Predictions of a model fitted to DFT for real and hypothetical materials (not simulated directly).

Calculations on Zn3In2As12Pd [No. 1] with ML-r2SCAN+rVV10 (remark: without LO-TO splitting) yield a highest zone-center phonon frequency of 271 cm-1.
With ML-r2SCAN+rVV10, we obtain for YNpCuSe3 [Cmcm] (remark: without LO-TO splitting) a highest zone-center phonon frequency of 208 cm-1.
Calculations on CaTlF5 [C2/c] with ML-r2SCAN+U (remark: without LO-TO splitting) yield a highest zone-center phonon frequency of 509 cm-1.
With ML-DFT (r2SCAN), we obtain for Ac2BiIrO8 [No. 2] (remark: without LO-TO splitting) a highest zone-center phonon frequency of 696 cm-1.
With ML-DFT (r2SCAN), we obtain for NaSmO2 [No. 147] (remark: without LO-TO splitting) a highest zone-center phonon frequency of 515 cm-1.
With ML-r2SCAN+rVV10, we obtain for K2SnP2S7 [C2/m] (remark: without LO-TO splitting) a highest zone-center phonon frequency of 620 cm-1.
Calculations on K3PbIn3Br8 [No. 166] with ML-r2SCAN+rVV10 (remark: without LO-TO splitting) yield a highest zone-center phonon frequency of 148 cm-1.
With ML-DFT (r2SCAN), we obtain for Ba6Sr7Pt3Au2 [No. 194] (remark: without LO-TO splitting) a highest zone-center phonon frequency of 127 cm-1.